Machine-learning estimates, not calculations

| Formula | Space group | System | Method | Remark | Result |
|---|---|---|---|---|---|
| monoclinic ZrO2 | - | N_O-Na_i pair | ML-predicted HSE06 | shallow levels aren't counted | E(+5/+3) − E_VBM 1.47 eV |
| TaN | - | N-site Te with an adjacent N vacancy, WC-type | ML-predicted r2SCAN | - | migration energy 5.35 eV |
| GaP | - | Bi(i) in the -1 charge state, zinc-blende | estimated r2SCAN | - | rate-limiting migration barrier 0.94 eV |
| β-SiC | - | Ge occupying one Si site directly beside a vacancy on the Si sublattice | estimated HSE06 | shallow levels aren't counted | E(+1/0) − E_VBM 0.06 eV |
| zinc-blende ZnSe | F-43m | C_i-Li_i pair | ML-estimated HSE06 | shallow levels aren't counted | +2/+1 charge-state transition energy above the VBM 0.21 eV |
| bulk 2H-WSe2 | - | Ga substituting for W next to K on the W sublattice | ML-predicted HSE06 | shallow levels aren't counted | (-1/-2) level measured from the valence band maximum 0.71 eV |
| AlN | P63mc | Pd migration by the interstitial mechanism, wurtzite, charge +2 | surrogate r2SCAN | - | activation energy for migration 1.61 eV |
| bixbyite In2O3 | - | interstitial vanadium atom adjacent to Te on the O site | ML-estimated HSE06 hybrid DFT | shallow levels aren't counted | (2+/3+) defect level above the top of the valence band 1.99 eV |
| germanium | - | complex of Sb on the Ge site and interstitial Cl | surrogate HSE06 | shallow levels aren't counted | +2/+1 thermodynamic level (from VBM) 0.33 eV |
| bulk 2H-WS2 | - | nearest-neighbor pair of an extra, interstitial hydrogen atom and silicon replacing a sulfur atom | surrogate HSE06 | shallow levels aren't counted | transition level above valence band (+1/-1) 0.18 eV |
| Ga2O3 | - | interstitial Ta atom [+2], β-phase | ML-r2SCAN | - | migration enthalpy 1.21 eV |
| diamond (C) | - | As_C-Cu_C complex | estimated HSE06 | shallow levels aren't counted | +1/0 thermodynamic level (from VBM) 0.54 eV |
| α-quartz SiO2 | - | F replacing an O atom next to I substituting for O | ML-estimated HSE06 | - | pair binding energy at total charge -1 1.23 eV |
| monoclinic HfO2 | - | complex of an extra Cu atom between lattice sites and interstitial C at nearest-neighbour separation | surrogate HSE06 | - | binding energy (positive if they attract) (C_i(+4) + Cu_i(+1) → C_i–Cu_i(+5)) -0.34 eV |
| hexagonal La2O3 | P-3m1 | P substituting for O with a vacant La site as its nearest neighbour | ML-HSE06 | - | complex binding energy, P_O(+3) + v_La(-3) → P_O–v_La(0) 3.42 eV |
| alpha-GaN | - | Mg on Ga's site next to interstitial Cl | ML-predicted HSE06 | - | energy gain upon Mg_Ga(-1) + Cl_i(-1) → Mg_Ga–Cl_i(-2) 0.17 eV |
| BN | - | interstitial Ru in the +2 charge state, zinc-blende | ML-estimated HSE06 | - | migration enthalpy 3.36 eV |
| zinc-blende CdTe | - | C_Cd-F_Te complex | estimated HSE06 | - | binding energy for C_Cd(+2) + F_Te(+1) → C_Cd–F_Te(+3) 0.08 eV |
| β-Si3N4 | - | Zn(i) [0] | estimated HSE06 | - | activation energy for migration 0.13 eV |
| cuprite Cu2O | - | N_O substitutional defect with a single Cl atom replacing O as its nearest neighbour | estimated HSE06 | - | binding energy (positive if they attract) (Fermi level at the valence band's top) 0.08 eV |
| anatase TiO2 | - | Lu occupying one Ti site as a nearest neighbour of Ga occupying one Ti site | estimated HSE06 | - | binding energy when E_F lies at the conduction band's bottom -0.04 eV |
| zinc-blende GaAs | F-43m | complex of F at an As site and N substituting for As | estimated HSE06 | shallow levels aren't counted | transition level above valence band (+2/+1) 0.65 eV |
| C-type Sc2O3 | - | indium replacing a scandium atom paired with a Se_O substitution | ML-estimated HSE06 | - | reaction energy gain for In_Sc(0) + Se_O(+4) → In_Sc–Se_O(+4) 0.34 eV |
| rutile GeO2 | P42/mnm, tetragonal | complex formed by a vanadium interstitial and a lutetium substitutional on germanium | surrogate HSE | - | pair binding energy for neutral pair from neutral constituents (isolated defects minus complex) 3.76 eV |